Estimated by a model fitted to DFT

monoclinic HfO$_2$ in P2$_1$/c, sodium dopant on a hafnium site paired with a sulfur dopant on an oxygen site
functional: ML-predicted HSE06 hybrid DFT
pairing energy (energy released on pairing) for Na$_{Hf}$[3-] + S$_{O}$[2+] ⇌ (Na$_{Hf}$–S$_{O}$)[-]: 2.66 eV

alpha-Al2O3 in R-3c, Nb on Al's site next to interstitial F
functional: estimated HSE06 hybrid DFT
pairing energy (energy released on pairing) for Nb$_{Al}$[2-] + F$_{i}$[-] ⇌ (Nb$_{Al}$–F$_{i}$)[3-]: -0.12 eV

3C-SiC in F-43m, Ca on Si's site next to interstitial Cl
functional: ML-HSE06 hybrid DFT
pairing energy (energy released on pairing) for Ca$_{Si}$[0] + Cl$_{i}$[+] ⇌ (Ca$_{Si}$–Cl$_{i}$)[+]: 1.25 eV